Surrogate-model predictions

Calculations on NbGa3 (101) (I4/mmm) on a MoTe2 (0001) (P63/mmc) substrate with ML-r2SCAN+rVV10 (remark: this method failed a lab check: work of separation) yield a work of separation of 0.63 J m-2.
With ML-r2SCAN+rVV10, we obtain for Bi4Se3 (0001) (R-3m) on a CoAl (110) (Pm-3m) substrate a work of separation of 1.31 J m-2.
With ML-r2SCAN+rVV10, we obtain for TaAs (001) (I41md) on a NaF (100) (Fm-3m) substrate (remark: this method failed a lab check: work of separation) a work of separation of 0.49 J m-2.
Calculations on Mo2B (101) (I4/mcm) on a PdHg (110) (P4/mmm) substrate with ML-r2SCAN+rVV10 yield a work of separation of 2.91 J m-2.
Calculations on WN (10-10) (P-6m2) on a HgCdTe2 (001) (P-4m2) [zincblende (100)] substrate with ML-r2SCAN+rVV10 (remark: this method failed a lab check: work of separation) yield a work of separation of 0.39 J m-2.
Calculations on RbTbSe2 (10-14) (R-3m) on a SrCaSi (001) (Pnma) substrate with ML-r2SCAN+rVV10 yield a work of separation of 0.73 J m-2.
Calculations on Fm-3m PaN(111) on P63/mmc K3Sb(0001) with ML-r2SCAN+rVV10 (remark: this method failed a lab check: work of separation) yield a work of separation of 0.58 J m-2.
Calculations on Rh(111) on AlF3(11−20) (rhombohedral trifluoride structure) with ML-r2SCAN+rVV10 (remark: this method failed a lab check: a work of adhesion's change between two substrates) yield a work of separation of 0.3 J m-2.
Calculations on a film of Ag (001) on ZnTiO3 (10−14) with ML-r2SCAN+rVV10 (remark: this method failed a lab check: a work of adhesion's change between two substrates) yield a work of separation of 0.82 J m-2.
Calculations on a film of Co (0001) on ε-TaN-structured TaN (11−20) with ML-r2SCAN+rVV10 (remark: this method has passed no lab check, and failed one on pairs that react) yield a work of separation of 2.85 J m-2.
Calculations on Im-3m W(110) on P42/n Zr3Si(110) with ML-r2SCAN+rVV10 yield a work of separation of 4.61 J m-2.
With ML-r2SCAN+rVV10, we obtain for Fm-3m CaS(100) on P3221 SiO2(10-10) a work of separation of 1.44 J m-2.
Calculations on Fd-3m ZrMo2(100) on Fd-3m LaPt2(110) with ML-r2SCAN+rVV10 yield a work of separation of 3.74 J m-2.
With ML-r2SCAN+rVV10, we obtain for Fm-3m MnS(100) on Fm-3m KI(110) a work of separation of 0.32 J m-2.
Calculations on P4/mbm Nb3B2(111) on P4/mmm MnIr(101) with ML-r2SCAN+rVV10 yield a work of separation of 4.43 J m-2.
Calculations on OsP2 (101) (Pnnm) on a PdSe2 (001) (Pbca) substrate with ML-r2SCAN+rVV10 yield a work of separation of 1.26 J m-2.
With ML-r2SCAN+rVV10, we obtain for Hf2Te (100) (C2/m) on an In (101) (I4/mmm) substrate a work of separation of 1.45 J m-2.
Calculations on ZrH2 (101) (I4/mmm) on a Co2MnGe (110) (Fm-3m) substrate with ML-r2SCAN+rVV10 yield a work of separation of 2.77 J m-2.
With ML-r2SCAN+rVV10, we obtain for BaO2 (001) (I4/mmm) on a HgI2 (001) (P42/nmc) substrate a work of separation of 0.3 J m-2.
With ML-r2SCAN+rVV10, we obtain for CdF2 (111) (Fm-3m) on a Tm2O2S (0001) (P-3m1) substrate a work of separation of 1.62 J m-2.
Calculations on a film of Ga (010) on Ti-ended Ti2GaC (0001) with ML-r2SCAN+rVV10 (remark: this method has passed no lab check, and failed one on pairs that react) yield a work of separation of 3.82 J m-2.
Calculations on a film of Ni (111) on B-ended Ta2B (001) with ML-r2SCAN+rVV10 (remark: this method has passed no lab check, and failed one on pairs that react) yield a work of separation of 4.76 J m-2.
Calculations on LaNi2 (111) (Fd-3m) on an YGe (001) (Cmcm) substrate with ML-r2SCAN+rVV10 yield a work of separation of 1.91 J m-2.
Calculations on Mo3Si (100) (Pm-3n) on an YAg (110) (Pm-3m) substrate with ML-r2SCAN+rVV10 yield a work of separation of 2.98 J m-2.